crystal	symmetry	case	theory	remark	result
Y$_{3}$MgAg$_{2}$	P4/mmm	-	ML-r2SCAN	-	luminous transmittance of a 10 nm thick film 40.4 %
Y16SiGe3Te8W4	R-3m	-	ML-r2SCAN	-	stiffness coefficient c$_{12}$ 44 GPa
CaLaCrMoO$_{6}$	Pc	-	ML-r2SCAN+U	-	stiffness coefficient c$_{13}$ 128 GPa
Zn$_{2}$SiSbPd$_{4}$	P2$_{1}$/m	-	ML-r2SCAN	-	total density of states (TDOS) at E$_{F}$ 0.321 per eV per atom
CuScO$_{2}$	R$\bar{3}$m	C$_\text{O}$ defect	ML-r2SCAN with HSE06 band edges	further charges may be stable	E$_{CBM}$ - E(0/1-) 1.85 eV
LiY$_{2}$CuSe$_{4}$	Pmn2$_{1}$	-	ML-r2SCAN	-	energy difference from the first conduction band to the next with the same spin 0.04 eV
Zr$_{4}$NiSi$_{4}$	C2/m	-	ML-r2SCAN	-	root mean square (RMS) electron velocity on the Fermi surface 3.26 ×10⁵ m/s
Ag3Hg2Si3As6	I-43m	-	ML-r2SCAN	-	hydrostatic charge coefficient d$_{h}$ (absolute value) 0.00 pC/N
Ag$_{2}$Al$_{2}$Te$_{3}$S	C2	Mg$_\text{Al}$ defect, under the most favorable growth conditions for the defect	ML-r2SCAN+rVV10 with HSE06 band edges	further charges may be stable	formation energy E$_{f}$ of the defect with charge 0 for a Fermi level at the top of the valence band 1.48 eV
Ba$_{4}$Zn$_{3}$TiO$_{9}$	Pm$\bar{3}$n	-	ML-r2SCAN shifted to the HSE06 gap	-	estimated onset–gap separation (E$_{onset}$ − E$_{gap}$) 0.436 eV
Al$_{2}$SnO$_{4}$	Ama2	-	ML-r2SCAN and HSE06	-	optical polarizability 10.2 Å³ per formula unit
Sr$_{2}$Si$_{2}$WO$_{9}$	P3m1	-	ML-r2SCAN	-	m$_{h}$* along c 2.78 m₀
HfAl$_{3}$Fe$_{11}$Pd$_{6}$	Pmmm	-	ML-r2SCAN	-	magnetization 1.231 T
CaNi$_{2}$RhB	P4/mmm	-	ML-r2SCAN	-	interband ε$_{2}$ at 0.5 eV 22.2
Sc$_{2}$Nb$_{5}$Zn$_{5}$Rh$_{5}$W$_{3}$	C2/m	-	ML-r2SCAN	-	worst-axis ρ$_{0λ}$ 33.1 ×10⁻¹⁶ Ω m²
AgScO$_{3}$	Pm$\bar{3}$m	-	ML-r2SCAN	-	E 168 GPa
RbPbAs	R3m	-	ML-r2SCAN+rVV10	-	m$_{h}$* along c 0.43 m₀
Pd$_{9}$Cu$_{2}$In	P4/mmm	-	ML-r2SCAN	-	interband ε$_{2}$ at 0.5 eV 100
PdAu$_{7}$	I4/mmm	-	ML-r2SCAN	-	E 73 GPa
Cs$_{3}$K$_{2}$LiF$_{6}$	C2/m	-	ML-HSE06	-	estimated E$_{g}$ (with SOC) 7.74 eV
LaCuPPd$_{6}$	I4mm	-	ML-r2SCAN	-	N(E$_{F}$) including spin-orbit coupling 0.388 per eV per atom
BeZn$_{2}$S$_{3}$	Cc	-	ML-r2SCAN+rVV10 and r2SCAN	-	longitudinal piezoelectric g constant maximised over direction 9 mV m/N
Ca$_{8}$Pd$_{23}$MoO$_{32}$	I$\bar{4}$m2	-	ML-r2SCAN	-	total density of states (TDOS) at E$_{F}$ 0.153 per eV per atom
ThSn$_{2}$	Cmmm	-	ML-PBEsol	-	E 106 GPa